Ca$_{8}$O$_{48}$Te$_{8}$Ti$_{7}$Zr [P312, trigonal] by ML-HSEsol → estimated bandgap 4.33 eV
K$_{2}$Mg$_{3}$S$_{4}$ [Fmmm, orthorhombic] by ML-DFT-r2SCAN → electron effective mass m* 0.32 m₀
Sc2Sr2O [P-3m1] by ML-r²SCAN+rVV10 → bulk modulus B 32.2 GPa
a-Si–Sb–Te–Se (18 at.% Si, 8 at.% Sb, 56 at.% Te and 18 at.% Se) by ML-r²SCAN+D3 (remark: a learned potential made the glass) → energy of formation (E$_{form}$) -0.06 eV/atom
film of Ni$_{3}$Al on H-terminated diamond(111) by ML-r²SCAN with HSE06 band edges (remark: this method failed a lab check) → n-SBH 4.69 eV
RbMnNpO6 [P312] by ML-DFT-r2SCAN → effective hole mass 11.4 m₀
Ge$_{4}$Y [P4/mbm, tetragonal], (110) slab by ML-DFT-r2SCAN → γ$_{surf}$ 0.62 J/m²
As$_{2}$Ba$_{2}$BiTi [Immm, orthorhombic] by ML-DFT-r2SCAN → estimated bandgap 0.00 eV
Pb(001) on a SnO$_{2}$(110) (rutile type) substrate by ML-r²SCAN+rVV10 with HSE06 band edges → n-SBH -0.48 eV
Al$_{24}$Pt$_{9}$Sr$_{4}$ [P$\bar{1}$, triclinic] by ML-DFT-r2SCAN → shear modulus G 72 GPa
O$_{4}$SrW [I4$_{1}$/a, tetragonal], Cl on the O site by ML-DFT-HSE06 (remark: further charges may be stable) → (1+/0) thermodynamic transition level above the valence band edge 3.93 eV
CaHfMgN$_{4}$Zr [Pna2$_{1}$, orthorhombic] by ML-DFT-r2SCAN (remark: without LO-TO splitting) → highest-frequency Γ mode without LO–TO splitting 708 1/cm